Surrogate-model predictions

When the Pt_Si-N_i pair in silicon is calculated with estimated HSE06, the binding energy (positive if they attract) (Pt_Si(0) + N_i(0) → Pt_Si–N_i(0)) is 1.47 eV. We ran ML-r2SCAN on Pt migration by the interstitial mechanism in CaF2 (space group Fm-3m) (fluorite-type, charge 0) and found that its energy barrier for diffusion (excluding formation) is 1.04 eV. We ran ML-predicted HSE06 on Re on interstitial sites carrying total charge +1 in SiGe (ordered zinc-blende) and found that its migration barrier is 1.38 eV. We ran estimated HSE06 on P occupying one C site next to an extra H atom between lattice sites in diamond and found that its binding energy with pair and constituents neutral is 2.38 eV.